# Estimates from a network trained on simulations (not calculations)

strontium scandium zinc oxide (SrSc2ZnO5) (I4/mcm, #140)
functional: ML-HSE
εs: 27.1

aluminum thallium gallium antimonide (Al3TlGa8Sb12) (P-1, #2)
functional: ML-r²SCAN and r²SCAN+rVV10
εs: 16.6

bismuth tungsten oxide (Bi2W4O15) (Pc, #7)
functional: ML-r²SCAN+U+rVV10, with HSE06's ε∞
εs: 35.3

ordered Sb2Te0.75S2.25 (P-1, #2)
functional: ML-HSE06+D3
εs: 90

NdH2IrO2F7 (P1, #1)
functional: ML-r²SCAN and r²SCAN+rVV10
εs: 6.9

Mg21Ag6Sb12P4 (P-1)
functional: ML-r²SCANh
εs: 23.6

cesium indium oxide (CsInO2) (Fd-3m, #227)
functional: ML-r²SCAN
εs: 12.3

LiCrPb2S2F10 (Pmc21)
functional: ML-r²SCAN+U and HSE06
εs: 11.8